Output of a DFT surrogate for materials that may not exist (not simulated directly)

crystal  functional  shortest distance across [Å]
rhombohedral Ba₂PCl(0001)/monoclinic Ga₂Se₃(010) interface  ML-r²SCAN+rVV10  2.3
cubic RbF(100)/hexagonal Ru(101̄0) interface  ML-r²SCAN+rVV10  2.2
orthorhombic VB(010)/orthorhombic SrRuO₃(010) interface  ML-r²SCAN+rVV10  1.8
orthorhombic Pd₇Se₄(100)/tetragonal SrO₂(001) interface  ML-r²SCAN+rVV10  2.1
MoSi2-type TaNi₂(001)/Zr₉Se₂(001) [I4₁/amd] interface  ML-r²SCAN+rVV10  2.4
tetragonal TaTe₄(110)/rhombohedral La₂GeI₂(0001) interface  ML-r²SCAN+rVV10  3.6
Pmc21 InGaN2(010) [wurtzite (10-10)] on Fm-3m MgS(100)  ML-r²SCAN+rVV10  2.1
Fm-3m LuS(100) on P-4m2 CdZnTe2(001) [zincblende (100)]  ML-r²SCAN+rVV10  2.8
rhombohedral Sb(0001)/cubic GaAs(100) interface  ML-r²SCAN+rVV10  2.7
monoclinic CoGe(110)/HfO₂(001) [Pbca] interface  ML-r²SCAN+rVV10  1.9
hexagonal InN(101̄0)/trigonal SrSb₂O₆(101̄1) interface  ML-r²SCAN+rVV10  2.1
tetragonal V₃B₂(100)/rhombohedral Sb₂Te₂Se(0001) interface  ML-r²SCAN+rVV10  2.4
orthorhombic PdGe(011)/antiperovskite Sr₃BiN(110) interface  ML-r²SCAN+rVV10  2.0
P21/m Ta2Se3(10-1) on C2/m BaBiO3(10-1)  ML-r²SCAN+rVV10  1.8
α-BaCu₂S₂(001)/zircon-type CaCrO₄(100) interface  ML-r²SCAN+rVV10  2.0
cubic PbSe(110)/cubic TaN(100) interface  ML-r²SCAN+rVV10  2.7